Surrogate-model predictions

## C [Fd-3m], Ge on C's site next to interstitial Cr
ML-HSE06 results
binding energy for E_F pinned at the conduction band's bottom: 1 eV

## 4H-SiC, mobile interstitial Mn with charge +1
ML-r2SCAN results
long-range migration barrier: 3.32 eV

## fluorite CeO2, complex of a silver atom occupying a cerium site and a potassium interstitial
ML-HSE06 results
E_B (neutral): 3.66 eV

## α-Al2O3, Sn on the Al sublattice and Mg on the Al sublattice side by side
ML-predicted HSE06 results
complex binding energy, Mg_Al(0) + Sn_Al(+1) → Mg_Al–Sn_Al(+1): 0.15 eV